Cd2Mg2OF6 [Fd-3m]
functional: ML-r2SCAN
static dielectric constant: 7.6

Ca2Au4GeSi [No. 164]
functional: ML-r2SCAN
predicted E_gap: 0.00 eV

non-crystalline Ga27As21Se52
functional: ML-r²SCAN+rVV10
remark: a learned potential made the glass
material density: 4.67 g/cc

crystalline Ti3Zn on amorphous Al2O3 with 7 O/nm² between them
functional: ML-r2SCAN
remark: a learned potential made the glass; this method failed a lab check
eWF: 3.74 eV

PbAs2Se4 homobilayer
functional: ML-r²SCAN+rVV10
remark: this method failed a lab check
W_sep: 0.323 J/m2

Ti3MnReNiO [No. 109]
functional: ML-r2SCAN
K0: 188 GPa

Mg3SeS2 [No. 71], Pm on the Mg site, optimal growth conditions for forming the defect
functional: ML-r²SCAN with HSE06 band edges
remark: further charges may be stable
defect formation energy at mid-gap: -0.26 eV

non-crystalline 58ZnO·27HfO2·15SiO2
functional: ML-r2SCAN
remark: a learned potential made the glass
εs: 13.3

Li2HgSiSe4 [P-42m], at 300 K
functional: ML-r²SCAN+rVV10
isotope-pure lattice thermal conductivity (LTC): 1.62 W m⁻¹ K⁻¹

MnScMoO4 [No. 74], neutral vacant O site, O-rich conditions
functional: ML-r2SCAN
defect formation enthalpy ΔHf: 5.66 eV

In2SnAs6Rh16 [No. 107]
functional: ML-r²SCAN+rVV10
modulus of rigidity: 76 GPa

non-crystalline 39.5Sc2O3·45SrO·15.5Ta2O5
functional: ML-r²SCAN+rVV10
remark: a learned potential made the glass
material density: 5.11 g/cc

AlSb/GaAs heterojunction (substrate: InAs(001))
functional: ML-HSE06+SOC
remark: this method failed a lab check
electron barrier from the first layer into the second layer: -1.11 eV

R-3c IrF3(10-14) on top of P21/m ZrSe3(001)
functional: ML-r²SCAN+rVV10
remark: this method failed a lab check
ideal work of separation: 1.11 J/m2

Pd5AuSn4 [Immm]
functional: ML-r2SCAN
ωp: 5.27 eV

(102)-oriented SnGe2Si surface [No. 122]
functional: an ML model of the study of adsorption in HSE06 (starting from r²SCAN's structures)
hybrid-DFT (HSE06) adsorption energy for *O: -0.38 eV